Calculated results with some random noise added

monoclinic ZrO2 [P21/c], vacancy of O next to a vacancy of Zr / approximate HSE06 (remark: the host may rearrange around v_O–v_Zr(+1); the host may rearrange around v_O–v_Zr(0)) / (+/0) donor level above the valence band 0.99 eV
ZnTe, vacancy–Cl complex (VZn–ClTe) / approximate HSE06 / (0/−) acceptor level above the valence band -0.07 eV
HfO2 [Pca21], C on O's site next to Mg on Hf's site / approximate HSE06 / (2+/+) double donor level above the valence band 3.53 eV
GaAs, Se–Ga complex (SeAs–GaAs) / approximate HSE06 / (+/0) donor level above the valence band 0.16 eV
rutile SnO2 [P42/mnm], Nb on Sn's site next to Zn on Sn's site / approximate HSE06 / (0/−) acceptor level above the valence band 1.31 eV
AlN, vacancy–S complex (VN–SN) / approximate HSE06 (remark: S_N–v_N(+4) may not be converged) / (4+/3+) transition level above the valence band 0.65 eV
Si, In–Au complex (InSi–AuSi) / approximate HSE06 (remark: at or just beyond a band edge in HSE06) / (2+/+) double donor level above the valence band -0.13 eV
zircon-type HfSiO4, vacancy–Ti complex (VHf–TiHf) / approximate HSE06 (remark: the host may rearrange around Ti_Hf–v_Hf(+1)) / (+/0) donor level above the valence band 0.78 eV
rhombohedral LaAlO3 [R-3c], F on O's site next to a vacancy of Al / approximate HSE06 (remark: the host may rearrange around F_O–v_Al(+2); the host may rearrange around F_O–v_Al(+1)) / (2+/+) double donor level above the valence band 0.96 eV
β-Ga2O3, F–Cl complex (FO–ClO) / approximate HSE06 (remark: the host may rearrange around Cl_O–F_O(0); at or just beyond a band edge in HSE06) / (2+/0) transition level above the valence band 4.65 eV
diamond-cubic Ge [Fd-3m], vacancy of Ge next to interstitial H / approximate HSE06 (remark: at or just beyond a band edge in HSE06) / (+/0) donor level above the valence band -0.4 eV
hexagonal La2O3 [P-3m1, No. 164], vacancy–Y complex (VLa–YLa) / approximate HSE06 (remark: the host may rearrange around Y_La–v_La(0); the host may rearrange around Y_La–v_La(-1)) / (0/−) acceptor level above the valence band 0.62 eV
2H-WS2 [P63/mmc], Cl on S's site next to Cl on S's site / approximate HSE06 / (+/0) donor level above the valence band 0.87 eV
HfZrO4 [Pc, No. 7], Y–Al complex (YZr–AlZr), ordered arrangement of the alloy atoms / approximate HSE06 / (0/2−) transition level above the valence band 1 eV
GaN, N–B complex (N(i)–B(Ga)) / approximate HSE06 / (3+/2+) triple donor level above the valence band 0.06 eV
α-quartz SiO2 [P3221, No. 154], vacancy–P complex (VO–PSi) / approximate HSE06 (remark: the host may rearrange around P_Si–v_O(+2)) / (2+/+) double donor level above the valence band 0.99 eV
molybdenite (MoS2) [P63/mmc, No. 194], O–Cl complex (OS–ClS) / approximate HSE06 / (+/0) donor level above the valence band 0.9 eV
α-Al2O3 [R-3c, No. 167], Zr–La complex (ZrAl–LaAl) / approximate HSE06 / (0/−) acceptor level above the valence band 6.85 eV
zincblende SiGe [F-43m, No. 216], vacancy–Sn complex (VSi–SnGe), ordered arrangement of the alloy atoms / approximate HSE06 / (+/0) donor level above the valence band 0.26 eV
wurtzite ZnO [P63mc], Cu on Zn's site next to interstitial Zn / approximate HSE06 (remark: Cu_Zn–Zn_i(+2) has rearranged away from the named sites) / (2+/+) double donor level above the valence band 0.73 eV
4H-SiC, O–Sc complex (O(i)–Sc(Si)) / approximate HSE06 (remark: at or just beyond a band edge in HSE06) / (2+/+) double donor level above the valence band -0.14 eV
zircon-type ZrSiO4, N–La complex (NO–LaZr) / approximate HSE06 (remark: La_Zr–N_O(+5) may not be converged; La_Zr–N_O(+4) may not be converged; the host may rearrange around La_Zr–N_O(+4); the host may rearrange around La_Zr–N_O(+5)) / (5+/4+) transition level above the valence band 0.45 eV
alpha-CaF2, O–O complex (OF–OF) / approximate HSE06 / (0/2−) transition level above the valence band 5.44 eV
InGaZnO4 [P2/m], Li on Zn's site next to N on O's site, an ordered alloy / approximate HSE06 (remark: the host may rearrange around Li_Zn–N_O(+6); Li_Zn–N_O(+6) may not be converged; Li_Zn–N_O(+4) has rearranged away from the named sites; Li_Zn–N_O(+4) may not be converged) / (6+/4+) transition level above the valence band -0.36 eV